Crystal; Symmetry; Theory; Result
tetragonal germanium dioxide (100)/trigonal zirconium disulfide (0001) stack; -; ML-r2SCAN+rVV10 with HSE06 band edges; valence offset (film less substrate) -2.51 eV
BaYAgS3; P63mc; ML-r²SCAN; electronic permittivity by r2SCAN 5.83